Estimates, from a fitted model

# ML-estimated energy gap [electron volts]; ML-estimated high-frequency dielectric constant; ML-estimated volume per atom [Å^3]; ML-estimated enthalpy of formation [eV/atom]; ML-estimated rigidity [gigapascals]
Pb0.9Sb0.1S = 0.9 14.9 26.2 -0.47 22.2
CoHO3 = 1.8 5.7 9.91 -0.85 27.5
TlCe0.1Dy0.9Se2 = 1.4 7.7 28.7 -1.49 23.1
Cr0.98Ga0.02SnTe3 = 0.22 15.3 28.7 -0.32 16.5
NaTa2PS10 = 2.0 5.5 23.4 -0.77 11.8
CeCdAgAs2 = 0.58 14.7 23.3 -0.74 29.9
Ba3Gd2(SbSe4)4 = 1.3 8.2 28.8 -1.10 15.4
CeV2BiS4Se4 = 0.56 10.9 23.2 -0.99 18.9
V2SBr2O11 = 2.5 4.03 14.85 -1.26 18.3
CuGa0.4In0.6S2 = 1.8 6.7 20.2 -0.66 29.7
Cs2HgTe2 = 2.5 4.71 45.9 -0.89 6.3
EuP3O9 = 3.8 2.68 13.31 -2.74 34.0
Hg3AsSe4Cl = 2.2 7.7 26.4 -0.32 13.4
CuGa0.71In0.29Se2 = 1.4 7.9 22.5 -0.55 26.9
F-43m ErNi0.96Bi0.02Sb0.98 = 0.15 16.3 20.7 -0.95 59
Dy4GaBiSe9 = 1.4 8.5 24.9 -1.53 27.3